ML-DFT (r2SCAN) gives SrRaB12 (space group P3m1) a compression modulus of 149 GPa.
ML-DFT (r2SCAN) gives LaMn₁₂ (space group I4̄m2, No. 119) a compression modulus of 62 GPa.
ML-DFT (r2SCAN) gives Ba₃Pd₄Cd₂As₄ (space group I4/mmm, No. 139) a compression modulus of 66 GPa.
ML-DFT (r2SCAN) gives LaMnS₃ (space group Pnma, No. 62) a compression modulus of 77 GPa.
ML-DFT (r2SCAN) predicts that Ta₆Ru₅Pd (space group Immm, No. 71) has a compression modulus of 264 GPa.
ML-DFT (r2SCAN) predicts that CaC₆ (space group P6/mmm, No. 191) has a compression modulus of 164 GPa.
ML-DFT (r2SCAN) gives Mg₈Zn₂Pt (space group Imm2, No. 44) a compression modulus of 54 GPa.
ML-r2SCAN+rVV10 predicts that CaRu₂C₂ (space group Fmmm, No. 69) has a compression modulus of 195 GPa.
ML-DFT (r2SCAN) gives Ag₄SeS (space group Imma, No. 74) a compression modulus of 41.0 GPa.
ML-r2SCAN+rVV10 gives Rb₂Sr(SeO₄)₂ (space group R3̄m, No. 166) a compression modulus of 46.6 GPa.
ML-DFT (r2SCAN) gives MgSc₂SiN₄ (space group R3̄m, No. 166) a compression modulus of 212 GPa.
ML-DFT (r2SCAN) gives Hf₄SiO₈ (space group C2/m, No. 12) a compression modulus of 149 GPa.
ML-DFT (r2SCAN) gives Hf2N2Te (space group P-3m1) a compression modulus of 152 GPa.
ML-DFT (r2SCAN) predicts that Al₃Ga (space group P6₃/mmc, No. 194) has a compression modulus of 84 GPa.
ML-DFT (r2SCAN) gives Sc₂Ir₃In (space group P3̄m1, No. 164) a compression modulus of 190 GPa.
ML-DFT (r2SCAN) gives Ti₂Ni₂GaAl (space group P6̄m2, No. 187) a compression modulus of 152 GPa.
ML-DFT (r2SCAN) predicts that Ba₃SrY₈Cu₄O₂₀ (space group Pm, No. 6) has a compression modulus of 131 GPa.
ML-DFT (r2SCAN) predicts that Hf8PSN10 (space group Cc) has a compression modulus of 200 GPa.
ML-DFT (r2SCAN) gives Ta2NbB2 (space group P4/mbm) a compression modulus of 269 GPa.
ML-DFT (r2SCAN) predicts that Na₂Hf₂Zr₂V₂O₃ (space group P6₃/mmc, No. 194) has a compression modulus of 105 GPa.
ML-DFT (r2SCAN) predicts that NpScAlPd₁₂ (space group R3̄m, No. 166) has a compression modulus of 161 GPa.
ML-DFT (r2SCAN) gives YMn₂Co₄Bi₄ (space group P4/mmm, No. 123) a compression modulus of 71 GPa.
ML-DFT (r2SCAN) predicts that LiMnSe₂ (space group P3̄1m, No. 162) has a compression modulus of 48.0 GPa.
ML-DFT (r2SCAN) predicts that YAg₂Ge₂ (space group I4/mmm, No. 139) has a compression modulus of 93 GPa.